Approximate values from a learned model (not simulated directly).

ML-r2SCAN+rVV10 predicts that Y6Si2SbTe6Pt3Se9 (#2) has a bulk modulus B_0 of 45.7 GPa.
ML-DFT-r2SCAN gives intermetallic Sc8AlPdRu (#44) a bulk modulus B_0 of 79 GPa.
ML-DFT-r2SCAN predicts that intermetallic AuCu2Fe2 (#139) has a bulk modulus B_0 of 160 GPa.
ML-DFT-r2SCAN gives SrSiB2O6 (#19) a bulk modulus B_0 of 97 GPa.
ML-r2SCAN+rVV10 predicts that Rb5VInCu3Cl15 (#166) has a bulk modulus B_0 of 27.6 GPa.
ML-DFT-r2SCAN gives zirconium osmium carbide (Zr3Os2C3) (#139) a bulk modulus B_0 of 253 GPa.
ML-DFT-r2SCAN gives tungsten tantalum carbide (WTa2C2) (#187) a bulk modulus B_0 of 314 GPa.
ML-DFT-r2SCAN gives iridium tantalum oxide (IrTa3O9) (#182) a bulk modulus B_0 of 233 GPa.